Estimated by a model fitted to DFT

orthorhombic ZnGeN2(100) grown on hexagonal AlN(10-10)
functional: estimated r2SCAN+rVV10
work of separation: 4.75 J/m²

YB6(111) covered by Ni(111)
functional: estimated r2SCAN+rVV10
remark: this method has passed no lab check, and failed one on pairs that react
work of separation: 3.14 J/m²

I4/mcm Mo2B(101) on P4/mmm MnPd(110)
functional: estimated r2SCAN+rVV10
work of separation: 3.7 J/m²

Ta2O5(100) covered by Ag(001)
functional: estimated r2SCAN+rVV10
remark: this method failed a lab check: a work of adhesion's change between two substrates
work of separation: 0.74 J/m²

Pmn21 WTe2(001) on Pm-3m HoRh(110)
functional: estimated r2SCAN+rVV10
work of separation: 1.29 J/m²

rhombohedral Sb(0001) grown on tetragonal Zr5Te4(100)
functional: estimated r2SCAN+rVV10
work of separation: 0.4 J/m²

SiC(111)B (F-43m) grown on hexagonal LiO(0001)
functional: estimated r2SCAN+rVV10
work of separation: 3.53 J/m²

cubic Nb(100) grown on hexagonal TaGe2(10-11)
functional: estimated r2SCAN+rVV10
work of separation: 3.85 J/m²